# Neural-network predictions for possibly hypothetical materials (not calculations)

crystal  space group  theory  estimated band gap [eV]
CaCrSb  Pnma  ML-HSE06  0.5
C7H12AgBrN2O7S  #2  ML-HSE06  3.6